Calculated results with some random noise added

Pd_i migration in BeO in P63mc, No. 186 (wurtzite, q=0) was studied in approximate r2SCAN, where its E_mig within the (0 0 1) plane equals 0.49 eV. Ag migration by the vacancy mechanism in Cu in Fm-3m (fcc, on Cu's site, paired with a vacancy of Cu) was studied in approximate r2SCAN, where its migration barrier for 3D diffusion equals 1.11 eV. Within approximate HSE06, C substituting for N adjacent to C substituting for Si (C_N–C_Si) in beta-Si3N4 is found to have an E(+1/0) - E_VBM of 1.19 eV. C substituting for O adjacent to La substituting for Zr (C_O–La_Zr) in baddeleyite (ZrO2) was studied in approximate HSE06, where its E(0/-1) - E_VBM equals 3.35 eV. Within approximate r2SCAN, Co_i migration in WS2 in P63/mmc, No. 194 (bulk 2H, q=+1, unpaired electrons: 2) is found to have an E_mig within the (0 0 1) plane of 0.29 eV. Within approximate HSE06, B substituting for Mg adjacent to Sc substituting for Mg (B_Mg–Sc_Mg) in periclase (MgO) is found to have an E(0/-1) - E_VBM of 6.19 eV. Sn substituting for Ge adjacent to a Si monovacancy (Sn_Ge–V_Si) in zinc blende SiGe in F-43m, No. 216 (ordered alloy) was studied in approximate HSE06 (remark: Sn_Ge(0) can rearrange into a lower defect), where its binding energy (neutral pair from neutral constituents, positive means attraction) equals 0.89 eV. Within approximate HSE06, Mg substituting for Ti adjacent to a Sr monovacancy (Mg_Ti–V_Sr) in tetragonal TiSrO3 in I4/mcm, No. 140 (remark: sensitive to the host's soft mode; the perfect host can distort, which the reference lacks; the host may rearrange around Mg_Ti–v_Sr(0); Mg_Ti–v_Sr(-4) may not be converged) is found to have an E(0/-4) - E_VBM of 0.77 eV. Sb at a substitutional site adjacent to Si at a substitutional site (Sb_Ge–Si_Ge) in Ge-I was studied in approximate HSE06, where its binding energy (neutral pair from neutral constituents, positive means attraction) equals 0.2 eV. Sc substituting for Si adjacent to an interstitial O atom (Sc_Si–O_i) in 4H-SiC was studied in approximate HSE06, where its E(0/-1) - E_VBM equals 0.72 eV. Within approximate HSE06, N on Te's site next to a vacancy of Zn in ZnTe in F-43m (remark: N_Te–v_Zn can rearrange into a lower defect) is found to have a binding energy ((N_Te–V_Zn)[-1] formed from N_Te[-1] + V_Zn[0], positive means attraction) of 0.36 eV. Co migration by the interstitial mechanism in SnO2 in P42/mnm (rutile, charge +2, unpaired electrons: 3) was studied in approximate r2SCAN, where its migration barrier Em in the [0 0 1] direction equals 0.31 eV. Hf on Al's site next to Sc on Al's site in wurtzite AlN in P63mc was studied in approximate HSE06, where its binding energy (neutral pair from neutral constituents, positive means attraction) equals 0.33 eV. Within approximate HSE06, Mg substituting for Hf adjacent to Sc substituting for Hf (Mg_Hf–Sc_Hf) in ZrHfO4 in Pc, No. 7 (ordered alloy) is found to have a binding energy (n-type limit, EF = Ec, positive means attraction) of -0.13 eV. Within approximate HSE06, Si substituting for Hf adjacent to the O self-interstitial (Si_Hf–O_i) in ferroelectric orthorhombic HfO2 is found to have an E(+2/+1) - E_VBM of 0.48 eV. Within approximate r2SCAN, migration of the N_O–V_O pair in ZrSiO4 in I41/amd, No. 141 (zircon-type, q=-1) (remark: At the highest saddle the closed shell isn't the lowest electronic state) is found to have a migration barrier for 3D diffusion of 4.01 eV. Within approximate r2SCAN, migration of the P_Si–V_Si pair in CoSi2 in Fm-3m, No. 225 (fluorite-type) is found to have a migration barrier for 3D diffusion of 2.29 eV. Within approximate HSE06, F substituting for O adjacent to Ti substituting for Ga (F_O–Ti_Ga) in beta-Ga2O3 in C2/m, No. 12 is found to have a binding energy (Fermi level at the host's own trapped hole's level, positive means attraction) of -0.55 eV. Within approximate HSE06, Ca on Al's site next to interstitial H in α-Al2O3 in R-3c is found to have an E(+1/0) - E_VBM of 0.76 eV. Within approximate HSE06, S substituting for O adjacent to an interstitial Na atom (S_O–Na_i) in α-quartz SiO2 in P3221, No. 154 (remark: S_O–Na_i(+3) may not be converged; the host may rearrange around S_O–Na_i(+3)) is found to have an E_CBM - E(+3/0) of 5.11 eV. B on N's site next to Si on B's site in h-BN in P63/mmc was studied in approximate HSE06, where its E(0/-1) - E_VBM equals 3.37 eV. S on N's site next to a vacancy of N in wurtzite GaN in P63mc was studied in approximate HSE06, where its binding energy (n-type limit, EF = Ec, positive means attraction) equals 1.51 eV. F substituting for O adjacent to P substituting for Ge (F_O–P_Ge) in α-quartz GeO2 in P3121, No. 152 was studied in approximate HSE06 (remark: F_O–P_Ge(0) has rearranged away from the named sites), where its binding energy ((F_O–P_Ge)[0] formed from F_O[-1] + P_Ge[+1], positive means attraction) equals 0.72 eV. Within approximate HSE06, C at a substitutional site adjacent to an interstitial Cu atom (C_Si–Cu_i) in diamond cubic Si in Fd-3m, No. 227 is found to have a binding energy ((C_Si–Cu_i)[+1] formed from C_Si[0] + Cu_i[+1], positive means attraction) of -0.19 eV. An oxygen–zinc divacancy (V_O–V_Zn) in ZnGaInO4 in P2/m, No. 10 (ordered alloy) was studied in approximate HSE06, where its E(+2/+1) - E_VBM equals 0.79 eV. Y substituting for La adjacent to Y substituting for La (Y_La–Y_La) in A-La2O3 was studied in approximate HSE06 (remark: a level of Y_La(-1) may be missing), where its binding energy ((Y_La–Y_La)[-1] formed from Y_La[-1] + Y_La[0], positive means attraction) equals 0.14 eV. Ni_i migration in TaLiO3 in R3c, No. 161 (rhombohedral, q=0) was studied in approximate r2SCAN, where its E_mig within the (0 0 1) plane equals 0.11 eV. Nb substituting for Mo adjacent to a Mo monovacancy (Nb_Mo–V_Mo) in molybdenite (MoS2) in P63/mmc, No. 194 was studied in approximate HSE06, where its E(-1/-2) - E_VBM equals 0.64 eV. Within approximate HSE06, a Ga-on-As antisite defect adjacent to a Ga-on-As antisite defect (Ga_As–Ga_As) in ZB GaAs is found to have a binding energy ((Ga_As–Ga_As)[0] formed from Ga_As[0] + Ga_As[0], positive means attraction) of 0.8 eV. Within approximate HSE06, Fe_i migration in ZnO in P63mc, No. 186 (wurtzite, q=+3, unpaired electrons: 5) (remark: In r2SCAN a form with the displaced host atom further from the guest, or the host further rearranged, lies up to 0.3 eV below the lowest compact form) is found to have an E_mig within the (0 0 1) plane of 1.17 eV. Within approximate HSE06, a vacancy of Cu next to a vacancy of Cu in Cu2O in Pn-3m (remark: the host may rearrange around v_Cu(0)) is found to have a binding energy (p-type limit, EF = Ev, positive means attraction) of 0.26 eV. Within approximate HSE06, the Sn–vacancy pair (Sn_C–V_C) in cubic diamond (C) is found to have an E(+2/+1) - E_VBM of -0.11 eV.